Machine-learning estimates, not calculations

crystal	space group	case	functional	result
rutile SnO2	-	complex of a Ca_Sn substitution and a hydrogen interstitial	ML-HSE06	equilibrium binding energy at mid-gap 1.4 eV
4H-SiC	-	one Ge atom in place of a host C atom paired with Be substituting for C at nearest-neighbour distance	surrogate HSE06	pair binding energy (Be_C(+1) + Ge_C(0) → Be_C–Ge_C(+1)) 1.22 eV
c-Si	-	single Cr interstitial with the Cu_i defect as its nearest neighbour	ML-HSE06	energy gain upon Cr_i(0) + Cu_i(0) → Cr_i–Cu_i(0) 0.66 eV
monoclinic HfO2	-	nearest-neighbor pair of a missing Hf atom and a Hf vacancy	ML-HSE06	energy released by the reaction v_Hf(-2) + v_Hf(-2) → v_Hf–v_Hf(-4) 1.39 eV
baddeleyite (ZrO2)	-	nearest-neighbor pair of tin substituting for zirconium and carbon replacing an oxygen atom	surrogate HSE06	complex binding energy with E_F at the host's own trapped hole's level -0.08 eV
α-Al2O3	-	Fe on Al's site next to Ge on Al's site	ML-predicted HSE06	binding energy (attraction positive) for Fe_Al(-1) + Ge_Al(-1) → Fe_Al–Ge_Al(-2) -0.19 eV
wurtzite ZnO	-	complex of one Ca atom in place of a host Zn atom and one N atom in place of a host O atom at nearest-neighbour separation	estimated HSE06	stabilization energy of the pair in Ca_Zn(0) + N_O(-1) → Ca_Zn–N_O(-1) -0.28 eV
β-Ga2O3	-	Si on O's site next to Zr on Ga's site	ML-estimated HSE06	energy released by the reaction Si_O(0) + Zr_Ga(+1) → Si_O–Zr_Ga(+1) -0.23 eV
zinc-blende SiGe	F-43m	As_Si-La_Ge complex, an ordered alloy	estimated HSE06	neutral-state association energy 1.44 eV
β-Si3N4	-	Re at a site normally held by Si paired with the V_Si defect at nearest-neighbour distance	ML-HSE06	binding energy with pair and constituents neutral 4.16 eV
bixbyite In2O3	Ia-3	Cd-on-In substitution in the first coordination shell of Ca on the In sublattice	ML-predicted HSE06	binding energy at E_F = the conduction band's bottom -0.4 eV
hexagonal La2O3	-	Be_La-Co_i pair	ML-estimated HSE06	energy lowering upon pairing, Be_La(-1) + Co_i(-1) → Be_La–Co_i(-2) 1.12 eV
rutile GeO2	P42/mnm	1NN complex of Cl on the O sublattice with one Si atom in place of a host Ge atom	estimated HSE06	binding energy (attraction positive) for Cl_O(+1) + Si_Ge(0) → Cl_O–Si_Ge(+1) -0.03 eV
alpha-GaN	-	S on N's site next to interstitial Mn	ML-estimated HSE06	fixed-charge binding energy (q = 0) -0.11 eV
h-BN	P63/mmc	1NN complex of a single Al atom replacing B with the F-on-N substitution	ML-estimated HSE06	binding energy (positive if they attract) (Fermi level at mid-gap) 2.22 eV
HfZrO4	Pc	substitutional As on the Hf site in the first coordination shell of a single Sr atom replacing Hf, an ordered alloy	ML-HSE06	charge-neutral pair binding energy 3.18 eV
2H-WSe2	P63/mmc	La_W-O_Se pair	estimated HSE06	pair binding energy at total charge -2 0.86 eV
hafnon, HfSiO4	-	complex of an interstitial N atom and Fe substituting for Hf at nearest-neighbour separation	estimated HSE06	binding energy associated with Fe_Hf(0) + N_i(+3) → Fe_Hf–N_i(+3) 1.03 eV
zircon, ZrSiO4	-	nearest-neighbour configuration of the W_Si substitutional defect and Ba on the Zr sublattice	ML-predicted HSE06	neutral binding energy 6.27 eV
bixbyite Sc2O3	-	interstitial Fe next to interstitial N	ML-predicted HSE06	binding energy in the neutral charge state 2.45 eV
germanium	-	first-neighbour pair formed by the Ge interstitial and N occupying one Ge site	surrogate HSE06	binding energy associated with N_Ge(-1) + Ge_i(+2) → N_Ge–Ge_i(+1) 2.89 eV
orthorhombic Si2N2O	-	yttrium replacing a silicon atom beside nitrogen on the oxygen site	surrogate HSE06	Fermi-level-dependent binding energy at mid-gap -1.11 eV
zinc-blende GaP	-	first-neighbour pair formed by one Cl atom in place of a host P atom and substitutional Re on the Ga site	ML-predicted HSE06	pair binding energy (Cl_P(0) + Re_Ga(0) → Cl_P–Re_Ga(0)) 1.09 eV
cubic diamond (carbon)	-	pair made of a substitutional vanadium dopant and a substitutional N dopant	ML-estimated HSE	binding energy (positive if they attract) (between neutral defects) 3.2 eV